Machine-learning estimates, not calculations

Calculations on Pm3̄m Pd₃Sn (111) deposited on Pnma YScO₃ (110) with estimated r2SCAN+rVV10 (remark: this method failed a lab check: work of separation) yield an ideal work of separation (W_sep) of 1.02 J m-2. With estimated r2SCAN+rVV10, we obtain for P6/mmm ZrB2(11-20) on Cmcm ScSi(010) an ideal work of separation (W_sep) of 2.95 J m-2.